Calculated results with some random noise added

Crystal  Space group  System  Functional  Result
β-Ga2O3  -  C on O's site next to Mg on Ga's site  approximate HSE06  transition level for -1/-2 relative to the VBM 4.11 eV
crystalline InGaZnO4, with Ga and Zn ordered in rows  -  Ga on Zn's site next to Zn on Ga's site  approximate HSE06  binding energy in the neutral charge state 3.07 eV
zinc-blende ZnSe  -  vacancy of Se next to a vacancy of Zn  approximate HSE06  pair binding energy (v_Se(0) + v_Zn(-2) → v_Se–v_Zn(-2)) 0.55 eV
2H-MoS2  P63/mmc  Se_S-V_Mo pair  approximate HSE06  ε(0/-1) referenced to the valence band edge -0.36 eV
HfZrO4  Pc  Ta_Hf substitution beside Al substituting for Zr, an ordered alloy  approximate HSE06  transition level above valence band (+1/0) 0.65 eV
Ge  Fd-3m  Ta migration by the interstitial mechanism, diamond-cubic, charge +1, unpaired electrons: 2  approximate r2SCAN  hopping barrier for long-range diffusion (in all three dimensions) 1.3 eV
4H-SiC  -  P substituting for C next to a single Al atom replacing Si  approximate HSE06  binding energy (positive if they attract) (between neutral defects) 3.56 eV
baddeleyite-type HfO2  -  Sc on Hf's site next to Zr on Hf's site  approximate HSE06  complex binding energy with E_F at mid-gap -0.17 eV